Machine-learning estimates, not calculations

crystal  functional  remark  result
F4̄3m ZnTe(100)/R3̄m NaInS₂(101̄4) junction  ML-estimated r2SCAN+rVV10  -  work of interfacial separation 0.4 J m-2
P63/mmc AuSn(10-10) on Fm-3m MgO(100)  ML-estimated r2SCAN+rVV10  this method failed a lab check: work of separation  work of interfacial separation 0.4 J m-2
Cu(111) on C(110) (diamond structure)  ML-estimated r2SCAN+rVV10  this method failed its lab check  work of separation (WoS) 3.2 J m-2
F-43m SiC(110) on P42/mnm MgF2(110)  ML-estimated r2SCAN+rVV10  -  work of interfacial separation 1.3 J m-2